Estimated by a model fitted to DFT

At the ML-estimated HSE06 level, Nb occupying one Hf site and an interstitial Li atom side by side in monoclinic HfO2 (P21/c) shows a complex binding energy, Nb_Hf(-1) + Li_i(-1) → Nb_Hf–Li_i(-2) of 0.12 eV.

According to surrogate hybrid DFT (HSE06), a pair made of boron incorporated on the silicon sublattice and vanadium incorporated on the carbon sublattice in 4H-SiC (remark: shallow levels aren't counted) has a (+2/+1) defect level above the top of the valence band of 0.11 eV.